Machine-learning estimates.

ML-DFT-HSE06 run on C₁₀H₆O₄ (P2₁/c, #14), neutral oxygen vacancy, O-rich chemical potentials finished: defect formation enthalpy ΔHf = 2.72 eV
ML-DFT-r2SCAN run on ScTi3N5 (Cm), neutral N vacancy, N-rich finished: defect formation enthalpy ΔHf = 1.59 eV